Estimates, from a fitted model

compound | ML-estimated band gap [eV]
Ag1 Hg2 In1 Te4 is 0.19
MgHf0.5Se0.5O3 is 5.08
V0.1Cd1.9Os2O7 is 0.22
H2 Mo1 O5 Zn1 is 3.91
Rb2Sn2IBr5 is 1.95
FeN2(SrO2)6 is 2.04
Ag1 O8 S2 Sb1 is 3.79
Cu2ZnSn0.79Si0.21S4 is 1.68
Ga1 O6 Pt1 Sb1 is 2.57
Y0.96Eu0.04H3O3 is 5.71
Co1 O3 Sn1 (R-3, #148) is 2.27
Rb2CsAlCl6 is 6.79
Ca1 O6 Pd1 Pr2 is 1.75
Ag1 La1 S4 Sn1 (P2_1, #4) is 2.04
Zn0.08AgPb3.92ClO4 is 2.68
Li3WO4F is 5.17
Bi1 Cl3 Na4 O10 Te1 is 3.50
Eu0.04Ba0.96MgSnSe4 is 2.07
Mg2Sn0.99As0.01 is 0.36
SrAu(BrO3)5 is 2.74
Cs2 Cu3 Se6 is 1.02
ZnBi2Se3S is 0.87
Na1 P15 is 1.60
CsErSe1.5S0.5 is 3.13
Ag2Sr0.25Ba0.75AlF7 is 4.52
Ag3 As1 Na2 S4 is 2.14
H2 N1 O5 Sm1 is 4.60
PrTa2KO7 is 3.82
La2NiO3.92Se0.08 (Cmce, #64) is 3.76
lithium tetrathioantimonate is 2.83
K2 Se4 Sn3 is 1.47
Ni1 O14 S2 Se2 Tb2 is 4.28